# Approximate values from a learned model

compound	space group	system	functional	remark	result
single-layer Bi2Se3 in contact with Ta (100)	-	-	ML-r2SCAN+rVV10	-	unrelaxed work of separation 5.65 J/m²
amorphous Al64P19Lu17 oxide	-	-	ML-r2SCAN with HSE06's shift	a learned potential made the glass; this method failed a lab check	estimated Tauc gap 6.20 eV
HfSiOTe3	Cmmm	-	ML-r²SCAN	-	mean electron mass 0.43 m_e
Ca3Ag7P4	P4/nmm	-	ML-r²SCAN	-	plasma frequency 2.38 eV
amorphous B87In8Sr5 oxide	-	-	ML-r2SCAN+rVV10	a learned potential made the glass	formation energy -2.53 eV/atom
Cs4CdTe3	P213	-	ML-r2SCAN+rVV10	-	mean lattice thermal conductivity with one isotope of each element at 300 K by the Boltzmann equation in r2SCAN 0.258 W/(m K)
amorphous Fe48Co40Zr12	-	-	ML-r²SCAN	a learned potential made the glass	formation energy 0.02 eV/atom
amorphous Ba37Al37Si21Sr5 oxide	-	-	ML-r²SCAN	a learned potential made the glass	static dielectric constant 10.5
Cr on Si(001)	-	-	ML-r2SCAN with HSE06 band edges	this method failed a lab check	electron barrier 0.54 eV
Al8Zn3In4As12Se3	R3m	V_{Al}	ML-r2SCAN with HSE06 band edges	further charges may be stable	transition level above valence band (0/-1) 0.37 eV
amorphous SiO2/HfO2 gate stack with 3.6×10¹⁴ cations/cm² in its 50% Ta–50% W oxide dipole layer	-	-	ML-r²SCAN	a learned potential made the glass; this method failed a lab check; the HfO2 is largely crystalline	threshold shift -0.231 V
melt-quenched amorphous Zn0.51Ge0.26Si0.23O1.49	-	-	ML-r²SCAN	a learned potential made the glass	static dielectric constant 9.0
melt-quenched amorphous Zn0.52Ga0.24Si0.13Sn0.11O1.36	-	-	ML-r2SCAN+rVV10	a learned potential made the glass	density 5.14 g/cm³
I41/amd YPO4(110) on Pnma NaMgF3(010)	-	-	ML-r2SCAN+rVV10	this method failed a lab check	work of separation 0.90 J/m²
Zr3Sb	Pm-3n	(110)-oriented surface	ML-r²SCAN	-	work function 3.57 eV
Mg3Nb6SnRu9	P3m1	-	ML-r²SCAN	-	estimated band gap 0.00 eV
Ag	Fm-3m	dilute-limit Hf incorporation	ML-r²SCAN	-	heat of solution from its element 0.55 eV
VP on InP(001)	-	-	ML-r²SCAN	-	interface energy 1.36 J/m²
Co2MoO4(TeO3)	R3	V_{Mo}[0], Mo-rich growth conditions	ML-r2SCAN+U	-	defect formation energy 9.81 eV
Ba2YInSe5	Cmc21	-	ML-r2SCAN+rVV10	-	mean lattice thermal conductivity with one isotope of each element at 300 K by the Boltzmann equation in r2SCAN 1.77 W/(m K)
PdS	P42/m	F on S's site	ML-r2SCAN with HSE06 band edges	further charges may be stable	transition level above valence band (+1/0) 0.80 eV
melt-quenched amorphous Si0.07As0.15Te0.64Se0.14	-	-	an ML model of a learned potential	-	density 5.13 g/cm³
Sn	I41/amd	dilute P solute	ML-r²SCAN	-	heat of solution from its element 0.60 eV
ScSn3	Pm-3m	-	ML-PBEsol+SOC	-	phonon-limited resistivity at 300 K 25.8 μΩ cm
TiCr2/BP (001) metal-semiconductor junction	-	-	ML-r2SCAN with HSE06 band edges	this method failed a lab check	electron barrier 0.91 eV
Cu2FeGaS4	I-42m	-	ML-evGW0	-	estimated band gap 0.94 eV
Sr3WN3	Cmcm	-	ML-r²SCAN	-	plasma frequency 1.41 eV
MgCrO4	Cmcm	vanadium replacing magnesium	ML-r2SCAN with HSE06 band edges	further charges may be stable	transition level above valence band (0/-1) 3.66 eV
Sr3Pd2S	Cmmm	(110)-oriented surface	an ML model of the study of adsorption in HSE06 (starting from r2SCAN's structures)	-	adsorption energy of Cl by HSE06 -2.47 eV
Ca7As6Se6O34	Pmn21	(110)-oriented surface	ML-r²SCAN	-	surface energy 0.52 J/m2
amorphous Sr42Al33B25 oxide	-	-	ML-r²SCAN	a learned potential made the glass	static dielectric constant 9.4
melt-quenched amorphous Ta0.5Al0.25Bi0.17Ti0.08O2.04	-	-	ML-r²SCAN	a learned potential made the glass	static dielectric constant 17.4